Surrogate-model predictions

{"compound": "ZnS", "system": "Lu on the Zn site paired with a Zn vacancy in charge state -1, zinc-blende", "method": "ML-predicted r2SCAN", "long-range migration barrier [eV]": 1.68}
{"compound": "baddeleyite (ZrO2)", "system": "Na occupying one Zr site immediately neighbouring the F_i defect", "method": "ML-HSE06", "Fermi-level-dependent binding energy at the host's own trapped hole's level [eV]": -0.01}
{"compound": "silicon", "system": "nearest-neighbor pair of selenium at a silicon site and silver at a silicon site", "method": "ML-estimated HSE06", "fixed-charge binding energy (q = +1) [eV]": 1.76}
{"compound": "3C-SiC", "system": "F_Si with a neighbouring V_Si, q = -1", "method": "estimated r2SCAN", "migration barrier [eV]": 5.82}